Values estimated by a neural network for known or invented materials.

We ran ML-r2SCAN on Na2Ba(SO4)2 in C2/c and found that its effective mass of holes is 10.9 m0.
We ran ML-r2SCAN, averaged at 300 K, over all directions on MgBa4InGaO8 in R3m and found that its direction-averaged hole mass is 3.4 m0.
When Cs2HfCu3Br4Cl5 in C2 is calculated with ML-r2SCAN+rVV10, the effective mass of holes is 5.3 m0.
When Bi2Pb8Se10S in P-3m1 is calculated with ML-r2SCAN+rVV10, the effective mass of holes is 0.255 m0.
We ran ML-r2SCAN+rVV10 on Bi2TlS4I in C2/m and found that its effective mass of holes is 0.86 m0.
When BaNpTlMoO8 in Pmma is calculated with ML-r2SCAN, the effective mass of holes is 4.8 m0.
We ran ML-r2SCAN on Li2SrTiO4 in P3121 and found that its effective mass of holes is 7.1 m0.
When CaMg4Cu3O12 in Cc is calculated with ML-r2SCAN+U, the effective mass of holes is 7.2 m0.
When Sc2AlCrS6 in R3 is calculated with ML-r2SCAN, the effective mass of holes is 1.37 m0.
When RbGeIBr2 in P4/mmm is calculated with ML-r2SCAN+rVV10, the effective mass of holes is 0.120 m0.
We ran ML-r2SCAN+rVV10 on InGdBr6 in C2 and found that its effective mass of holes is 1.87 m0.
When Na3Ir(NO2)6 in C2/c is calculated with ML-r2SCAN, the effective mass of holes is 6.0 m0.
We ran ML-HSE06 with spin-orbit coupling where it matters, averaged at 300 K, over all directions on MgCa2ZnSe4 in I-4 and found that its average effective mass of holes with the HSE06 hybrid functional is 1.46 m0.
We ran ML-r2SCAN+U on Na5MnCl8 in Cmmm and found that its effective mass of holes is 7.6 m0.
When MnFeTe2Mo2O12 in Cc is calculated with ML-r2SCAN+U, the effective mass of holes is 13.2 m0.
We ran ML-r2SCAN+rVV10 on Al(NH3)2Cl3 in C2/m and found that its effective mass of holes is 2.54 m0.